Values estimated by a neural network for materials that may not exist:

| Compound | Symmetry | Case | Functional | Remark | Result |
|---|---|---|---|---|---|
| SnNaRb₂Br₂F₁₃ | No. 15 | - | ML-r2SCAN | - | energy of formation -2.16 eV/atom |
| intermetallic Y₃Ga₁₂Pd | No. 123 | - | ML-r2SCAN | - | predicted band gap 0.00 eV |
| Cu₂Sb deposited on Si (111), with Ge segregation | - | - | ML-r²SCAN with HSE06 band edges | this method failed a lab check | electron barrier 0.51 eV |
| a-Ge₅₀Sb₈Se₄₂ | - | - | ML-r²SCAN with HSE06's shift | a learned potential made the glass; this method failed a lab check | predicted Tauc gap 0.61 eV |
| a-Ge₂₂Si₁₁S₆₇ | - | - | ML-HSE06 | a learned potential made the glass | predicted gap without tail states 3.16 eV |
| Li3AsO4 | P-43n | Li migration by the vacancy mechanism, charge: 1, path: the easiest | ML-HSE06 on a learned potential's paths | - | migration barrier 0.58 eV |
| (110) intermetallic YRh₃In₂ surface | No. 87 | - | ML-PBEsol | - | work function 3.78 eV |
| Fe₆GaSi (iron gallium silicide) | No. 123 | - | ML-r2SCAN | without LO-TO splitting | top optical phonon 334 cm-1 |